Machine-learning estimates, not calculations

m-HfO2, O self-interstitial complexed with Hf-site Y
functional: ML-predicted HSE06
complex binding energy for neutral pair from neutral constituents (isolated defects minus complex): 1.08 eV

hafnon (HfSiO4), O-site Te complexed with Hf-site Sc
functional: estimated HSE06
complex binding energy for Sc_Hf^{-} + Te_O^{2-} -> (Sc_Hf-Te_O)^{3-} (isolated defects minus complex): -0.26 eV

cubic InP (F-43m, no. 216), In-site W complexed with In-site W
functional: estimated HSE06
complex binding energy for neutral pair from neutral constituents (isolated defects minus complex): 0.6 eV

α-Al2O3, Al-site Si complexed with Al-site Na
functional: surrogate HSE06
complex binding energy for Fermi level at the conduction band minimum (isolated defects minus complex): -0.8 eV

anatase TiO2 (I41/amd, no. 141), Ti-site Y complexed with Ti-site Ga
functional: estimated HSE06
complex binding energy for Ga_Ti^{-} + Y_Ti^{-} -> (Ga_Ti-Y_Ti)^{2-} (isolated defects minus complex): -0.05 eV

diamond cubic Si, Si self-interstitial complexed with an interstitial Ni atom
functional: ML-HSE06
complex binding energy for Ni_i^{0} + Si_i^{0} -> (Ni_i-Si_i)^{0} (isolated defects minus complex): 0.79 eV

tetragonal SrTiO3 (I4/mcm, no. 140), Sr-site Si complexed with Sr-site P
functional: surrogate HSE06
complex binding energy for Fermi level at the conduction band minimum (isolated defects minus complex): 0.77 eV

4H-SiC, C-site Ga complexed with C-site Cl
functional: ML-estimated HSE06
complex binding energy for Cl_C^{-} + Ga_C^{-} -> (Cl_C-Ga_C)^{2-} (isolated defects minus complex): 0.1 eV

beta-Ga2O3 (C2/m), Zr on Ga's site next to interstitial Cl
functional: ML-estimated HSE06
complex binding energy for neutral pair from neutral constituents (isolated defects minus complex): 1.51 eV

InGaZnO4 (P2/m, no. 10), Ga-site Mg complexed with Ga-site Ba, compositionally ordered alloy
functional: surrogate HSE06
complex binding energy for neutral pair from neutral constituents (isolated defects minus complex): 1.02 eV

wurtzite ZnO (P63mc), interstitial Cl next to interstitial Na
functional: surrogate HSE06
complex binding energy for Cl_i^{+} + Na_i^{+} -> (Cl_i-Na_i)^{2+} (isolated defects minus complex): -0.25 eV

HfZrO4 (Pc), Ta on Zr's site next to Y on Hf's site, an ordered alloy
functional: ML-predicted HSE06
complex binding energy for Fermi level in the middle of the gap (isolated defects minus complex): 0.24 eV

α-quartz SiO2, O-site Se complexed with Si-site Nb
functional: surrogate HSE06
complex binding energy for Nb_Si^{-} + Se_O^{0} -> (Nb_Si-Se_O)^{-} (isolated defects minus complex): 1.12 eV

zinc-blende GaAs, As-site S complexed with Ga-site Al
functional: ML-predicted HSE06
complex binding energy for Al_Ga^{0} + S_As^{+} -> (Al_Ga-S_As)^{+} (isolated defects minus complex): 0.07 eV

hexagonal GaN, Ga-site Mn complexed with Ga-site Ge
functional: estimated HSE06
complex binding energy for Ge_Ga^{+} + Mn_Ga^{-} -> (Ge_Ga-Mn_Ga)^{0} (isolated defects minus complex): 0.52 eV

cubic Y2O3 (Ia-3), Mn on Y's site next to interstitial O
functional: ML-estimated HSE06
complex binding energy for Mn_Y^{+} + O_i^{+} -> (Mn_Y-O_i)^{2+} (isolated defects minus complex): 0.5 eV

C (Fd-3m, no. 227), vanadium substitutional complexed with a Ge substitutional
functional: estimated HSE06
complex binding energy for Fermi level in the middle of the gap (isolated defects minus complex): -1.06 eV

h-BN (P63/mmc), F on N's site next to F on N's site
functional: estimated HSE06
complex binding energy for neutral pair from neutral constituents (isolated defects minus complex): 1.54 eV

cassiterite (SnO2), Sn-site Si complexed with O-site N
functional: ML-estimated HSE06
complex binding energy for N_O^{3+} + Si_Sn^{0} -> (N_O-Si_Sn)^{3+} (isolated defects minus complex): 1.78 eV

2H-MoS2 (P63/mmc, no. 194), interstitial Na atom complexed with Mo-site Ta
functional: ML-predicted HSE06
complex binding energy for Ta_Mo^{-} + Na_i^{+} -> (Ta_Mo-Na_i)^{0} (isolated defects minus complex): 0.38 eV

beta-Si3N4, Si-site Zr complexed with Si-site Sn
functional: ML-estimated HSE06
complex binding energy for Sn_Si^{2-} + Zr_Si^{0} -> (Sn_Si-Zr_Si)^{2-} (isolated defects minus complex): 0.48 eV

CuAu-I ordered In0.5Ga0.5As (P-4m2, no. 115), interstitial Cl atom complexed with As-site Cl, compositionally ordered alloy
functional: surrogate HSE06
complex binding energy for Cl_As^{2+} + Cl_i^{-} -> (Cl_As-Cl_i)^{+} (isolated defects minus complex): 1.33 eV

monoclinic ZrO2 (P21/c, no. 14), interstitial Mn atom complexed with Zr-site Na
functional: ML-estimated HSE06
complex binding energy for Na_Zr^{-} + Mn_i^{4+} -> (Na_Zr-Mn_i)^{3+} (isolated defects minus complex): 1.65 eV

cubic Sc2O3 (Ia-3, no. 206), interstitial Cu atom complexed with Sc-site Ti
functional: ML-predicted HSE06
complex binding energy for Ti_Sc^{+} + Cu_i^{2+} -> (Ti_Sc-Cu_i)^{3+} (isolated defects minus complex): -0.29 eV

zinc-blende Si0.5Ge0.5, Si-site O complexed with Si-site B, compositionally ordered alloy
functional: ML-HSE06
complex binding energy for neutral pair from neutral constituents (isolated defects minus complex): 0.84 eV

wurtzite AlN, Al-site Mn complexed with N-site Br
functional: ML-predicted HSE06
complex binding energy for Br_N^{0} + Mn_Al^{-} -> (Br_N-Mn_Al)^{-} (isolated defects minus complex): 0.8 eV

periclase (MgO), Mg-site Na complexed with O-site Cl
functional: estimated HSE06
complex binding energy for neutral pair from neutral constituents (isolated defects minus complex): 6.91 eV

zinc-blende GaP, P-site Se complexed with Ga-site Cu
functional: ML-predicted HSE06
complex binding energy for Cu_Ga^{2-} + Se_P^{+} -> (Cu_Ga-Se_P)^{-} (isolated defects minus complex): 1.1 eV